Within ML-r²SCAN+rVV10 with HSE06 band edges, the Sb2S3(101)/NaLuS2(0001) heterojunction is found to have an Ev(Sb2S3) - Ev(NaLuS2) of -1.22 eV.
Within ML-r²SCAN+rVV10 with HSE06 band edges, the Mg2Si(110)/MgI2(0001) heterojunction is found to have an Ev(Mg2Si) - Ev(MgI2) of 3.17 eV.
Within ML-r²SCAN+rVV10 with HSE06 band edges, Pnnm RuSb2(110) on Pnma CaTiO3(010) is found to have an Ev(RuSb2) - Ev(CaTiO3) of 2.81 eV.
I4/mmm Ba2ZrO4(001) on Pnma SrH2(100) was studied in ML-r²SCAN+rVV10 with HSE06 band edges, where its Ev(Ba2ZrO4) - Ev(SrH2) equals -0.51 eV.
Within ML-r²SCAN+rVV10 with HSE06 band edges, the 4H SiC(10-10)/BaNiO3(10-10) heterojunction is found to have an Ev(SiC) - Ev(BaNiO3) of 1.63 eV.
Ia-3 Mg3P2(110) on R-3m CuAlO2(01-12) was studied in ML-r²SCAN+rVV10 with HSE06 band edges, where its Ev(Mg3P2) - Ev(CuAlO2) equals 0.69 eV.
the TmN(100)/Ba2ZrO4(001) heterojunction was studied in ML-r²SCAN+rVV10 with HSE06 band edges (remark: 4f levels left out), where its Ev(TmN) - Ev(Ba2ZrO4) equals 2.58 eV.
the K3Sb(0001)/RuP2(010) heterojunction was studied in ML-r²SCAN+rVV10 with HSE06 band edges, where its Ev(K3Sb) - Ev(RuP2) equals 0.77 eV.
Within ML-r²SCAN+rVV10 with HSE06 band edges, F-43m GaSb(110) on F-43m GaAs(110) is found to have an Ev(GaSb) - Ev(GaAs) of 0.40 eV.
the OsSi(110)/tetragonal GeO2(110) heterojunction was studied in ML-r²SCAN+rVV10 with HSE06 band edges, where its Ev(OsSi) - Ev(GeO2) equals 3.31 eV.
the NdAlO3(0001)/polar orthorhombic ZrO2(100) heterojunction was studied in ML-r²SCAN+rVV10 with HSE06 band edges (remark: 4f levels left out), where its Ev(NdAlO3) - Ev(ZrO2) equals -0.01 eV.
Within ML-r²SCAN+rVV10 with HSE06 band edges, the CaMg2N2(0001)/BaS(100) heterojunction is found to have an Ev(CaMg2N2) - Ev(BaS) of 1.55 eV.
Within ML-r²SCAN+rVV10 with HSE06 band edges, the tetragonal GeO2(110)/MgAl2O4(110) heterojunction is found to have an Ev(GeO2) - Ev(MgAl2O4) of 0.04 eV.
Within ML-r²SCAN+rVV10 with HSE06 band edges, the t-HfO2(100)/NaAlF4(010) heterojunction is found to have an Ev(HfO2) - Ev(NaAlF4) of 3.46 eV.
Within ML-r²SCAN+rVV10 with HSE06 band edges, the TlSbTe2(0001)/AgGaS2(101) heterojunction is found to have an Ev(TlSbTe2) - Ev(AgGaS2) of 1.37 eV.
the FeAs2(101)/cubic La2O3(110) heterojunction was studied in ML-r²SCAN+rVV10 with HSE06 band edges, where its Ev(FeAs2) - Ev(La2O3) equals 2.26 eV.
the CuGaSe2(101)/Sr3V2O8(0001) heterojunction was studied in ML-r²SCAN+rVV10 with HSE06 band edges, where its Ev(CuGaSe2) - Ev(Sr3V2O8) equals 1.98 eV.
Within ML-r²SCAN+rVV10 with HSE06 band edges, P-3m1 CaMg2As2(10-11) on Pnma GeSe(001) is found to have an Ev(CaMg2As2) - Ev(GeSe) of 0.13 eV.
the GaP(110)/CuGaS2(110) heterojunction, coincidence cell 2 was studied in ML-r²SCAN+rVV10 with HSE06 band edges, where its Ev(GaP) - Ev(CuGaS2) equals 0.23 eV.
Within ML-r²SCAN+rVV10 with HSE06 band edges, Pnnm RuP2(010) on Pnma GeSe(100) is found to have an Ev(RuP2) - Ev(GeSe) of -0.56 eV.
the Te2SO7(010)/MgSiAs2(001) heterojunction was studied in ML-r²SCAN+rVV10 with HSE06 band edges, where its Ev(Te2SO7) - Ev(MgSiAs2) equals -3.29 eV.
the hexagonal GaN(10-10)/CaCN2(11-20) heterojunction, coincidence cell 2 was studied in ML-r²SCAN+rVV10 with HSE06 band edges, where its Ev(GaN) - Ev(CaCN2) equals 0.03 eV.
Within ML-r²SCAN+rVV10 with HSE06 band edges, the SrGeO3(10-1)/Cu2ZnSnS4(100) heterojunction is found to have an Ev(SrGeO3) - Ev(Cu2ZnSnS4) of -2.99 eV.
the BeO(10-10)/MoO3(100) heterojunction was studied in ML-r²SCAN+rVV10 with HSE06 band edges, where its Ev(BeO) - Ev(MoO3) equals 1.44 eV.
Within ML-r²SCAN+rVV10 with HSE06 band edges, the BAsO4(100)/Te(10-10) heterojunction is found to have an Ev(BAsO4) - Ev(Te) of -6.07 eV.
F-43m CdTe(100) on 4H SiC(11-20) was studied in ML-r²SCAN+rVV10 with HSE06 band edges, where its Ev(CdTe) - Ev(SiC) equals 0.71 eV.
the MgF2(110)/AlGaAs2(001) [zincblende (100)] heterojunction was studied in ML-r²SCAN+rVV10 with HSE06 band edges, where its Ev(MgF2) - Ev(AlGaAs2) equals -6.70 eV.
the BaZnF4(110)/InSe(0001) [P63/mmc] heterojunction was studied in ML-r²SCAN+rVV10 with HSE06 band edges, where its Ev(BaZnF4) - Ev(InSe) equals -2.72 eV.
Within ML-r²SCAN+rVV10 with HSE06 band edges, the cubic ZnS(110)/Ge(110) heterojunction is found to have an Ev(ZnS) - Ev(Ge) of -2.18 eV.
Within ML-r²SCAN+rVV10 with HSE06 band edges, the MgWO4(010)/HgCdTe2(100) [zincblende (110)] heterojunction is found to have an Ev(MgWO4) - Ev(HgCdTe2) of -2.64 eV.
the RbErO2(0001)/ThOTe(001) heterojunction was studied in ML-r²SCAN+rVV10 with HSE06 band edges (remark: 4f levels left out), where its Ev(RbErO2) - Ev(ThOTe) equals 0.33 eV.
Within ML-r²SCAN+rVV10 with HSE06 band edges, Fm-3m GeTe(100) on P-62m CaAgP(10-10) is found to have an Ev(GeTe) - Ev(CaAgP) of -0.12 eV.